# Predictions of a model fitted to DFT for known or invented materials (not first-principles results)

YBO3 in I4/mcm by ML-r2SCAN shifted to the HSE06 gap -> refractive index at 589 nm (across c) 1.83
SrCaO2 in P4/mmm by ML-r2SCAN shifted to the HSE06 gap -> refractive index at 589 nm (across c) 1.86
I2Sr in R-3m by ML-r2SCAN+U+rVV10 shifted to the HSE06 gap -> refractive index at 589 nm (across c) 1.95
Be2F8K2Zn in P-3 by ML-r2SCAN shifted to the HSE06 gap -> refractive index at 589 nm (across c) 1.39
Cs3HfNp3O8 in R-3m by ML-r2SCAN+rVV10 shifted to the HSE06 gap -> refractive index at 589 nm (across c) 2.62
LiC3O3N3H3Br in R3m by ML-r2SCAN+rVV10 shifted to the HSE06 gap -> refractive index at 589 nm (across c) 1.73
ilmenite-type MgMnO3 by ML-r2SCAN+U shifted to the HSE06 gap -> refractive index at 589 nm (across c) 2.37
Bi3Na3PuS8 in I4/mmm by ML-r2SCAN+rVV10 shifted to the HSE06 gap -> refractive index at 589 nm (across c) 3.31
K2FeBiTe4 in I-42m by ML-r2SCAN+rVV10 shifted to the HSE06 gap -> refractive index at 589 nm (across c) 3.92
MgNaSb in P4/nmm by ML-r2SCAN shifted to the HSE06 gap -> refractive index at 589 nm (across c) 3.48
CdGe2P4Sr in I-4 by ML-r2SCAN shifted to the HSE06 gap -> refractive index at 589 nm (across c) 3.89
AuInS2 in R-3m by ML-r2SCAN shifted to the HSE06 gap -> refractive index at 589 nm (across c) 2.64
TaV(AsO4)3 in R3c by ML-r2SCAN+U shifted to the HSE06 gap -> refractive index at 589 nm (across c) 1.89
ErTe2Tl in R-3m by ML-r2SCAN+rVV10 shifted to the HSE06 gap -> refractive index at 589 nm (across c) 3.39
H5I4Tc in I4/m by ML-r2SCAN shifted to the HSE06 gap -> refractive index at 589 nm (across c) 2.38
Ag3Bi2Rb3 in R-3m by ML-r2SCAN+rVV10 shifted to the HSE06 gap -> refractive index at 589 nm (across c) 4.20